Li5Cd10In2Ga3S20 (space group Cmcm) by ML-r2SCAN => electronic permittivity 5.21